Rough figures, taken from calculations and perturbed at random.

Within approximate r2SCAN meta-GGA, the unrelaxed Wad for the crystalline ZrC/a-HfSiO4 interface, interfacial oxygen 4.5 nm⁻² (remark: a learned potential made the glass) comes to 2.1 J/m^2.
For a system consisting of monolayer α-In2Se3 (tetrahedral In down) on Ag(111), the approximate r2SCAN+rVV10 work per unit area to rigidly separate the interface is about 1.15 J/m^2.
The approximate r2SCAN meta-GGA functional places the unrelaxed Wad for the crystalline HfZrN2/a-ZrO2 interface (remark: a learned potential made the glass) at about 2.96 J/m^2.
For a system consisting of the largely disordered BePt/a-HfO2 interface, interfacial oxygen 7 nm⁻² (remark: a learned potential made the glass), the approximate r2SCAN meta-GGA unrelaxed Wad is about 4.64 J/m^2.
The value we adopt for the approximate r2SCAN meta-GGA unrelaxed Wad of the crystalline TaC/a-Al2O3 interface (remark: a learned potential made the glass) is about 1.1 J/m^2.
This section concerns 1L phosphorene/Ca2N (remark: the sheet didn't stay whole), whose work per unit area to rigidly separate the interface in approximate r2SCAN+rVV10 is 2.06 J/m^2.
The short answer is that the approximate r2SCAN meta-GGA unrelaxed Wad for the largely disordered AlNi/a-ZrO2 interface, interfacial oxygen 2 nm⁻² (remark: a learned potential made the glass) is about 2.39 J/m^2.
Modelling monolayer TiS3 on Au(100) with approximate r2SCAN+rVV10, one finds that the work per unit area to rigidly separate the interface is 0.62 J/m^2.
As for crystalline Ta3Mo on amorphous Al2O3 (remark: a learned potential made the glass), the unrelaxed Wad with approximate r2SCAN meta-GGA comes out at about 2.80 J/m^2.
For the unrelaxed Wad of the Ba3Re/a-ZrO2 interface (remark: a learned potential made the glass), approximate r2SCAN meta-GGA yields about 2.54 J/m^2.
